amorphous 44La2O3-38Ga2O3-18Sc2O3 (mol%) was studied in ML-HSE06 (remark: a learned potential made the glass), where its predicted E_g including tail states equals 4.80 eV.
amorphous Si0.79Al0.15Hf0.06O1.023N0.601 was studied in ML-r²SCAN (remark: a learned potential made the glass), where its predicted E_g including tail states equals 3.18 eV.